# Properties predicted by machine learning for real and hypothetical materials

We ran ML-r²SCAN on a-ZrO2 with a largely disordered CuSr metal gate (remark: a learned potential made the glass) and found that its work of separation with slabs frozen at the interface geometry is 3.13 J/m^2.